{"compound": "tetragonal Pr2MgTiO6", "space_group": "P42, #77", "method": "ML-r²SCAN+U", "static relative permittivity": 24.4}
{"compound": "monoclinic Ca2As3Ge5", "space_group": "C2/c, #15", "method": "ML-DFT-r2SCAN", "predicted bandgap [eV]": 0.00}
{"compound": "AgTaO3/SrZr0.25Sn0.75O3 interface, (001) orientation, at the in-plane lattice constant of KNbO3", "method": "an ML model of a dielectric-dependent hybrid + SOC", "remark": "this method failed a lab check", "hole barrier from AgTaO3 into SrZr0.25Sn0.75O3 [eV]": 1.18}
{"compound": "arsenic-antimony-selenium-sulfur glass (50 at.% As, 18 at.% Sb, 14 at.% Se and 18 at.% S)", "method": "ML-DFT-HSE06", "remark": "a learned potential made the glass", "predicted band gap excluding tail states [eV]": 1.75}